Properties predicted by machine learning for materials that may not exist (not first-principles results)

Rh5Sn (C2/m), (110) surface by ML-r2SCAN => surface energy per unit area 2.02 J/m²
Th3GeAu(0 2 1) (Cmmm, #65) by ML-r2SCAN => surface energy per unit area 1.22 J/m²
Hg2GeTe2Se2(0 0 1) (C2, #5) by ML-r²SCAN+rVV10 => surface energy per unit area 0.34 J/m²
Ca2Rh3As2(1 1 0) (C2/m, #12) by ML-RPBE => surface energy per unit area 0.83 J/m²
Sc2TeSe2 (R3m), (01-18) surface by ML-r²SCAN+rVV10 => surface energy per unit area 0.56 J/m²
Zn3CdSn4F24(0 1 0) (P212121, #19) by ML-r²SCAN+rVV10 => surface energy per unit area 0.50 J/m²
Zn6AgS5(01-14) (P-3m1, #164) by ML-PBEsol => surface energy per unit area 0.35 J/m²
Hf3Ti2TaN6(10-11) (P-6m2, #187) by ML-r2SCAN => surface energy per unit area 2.20 J/m²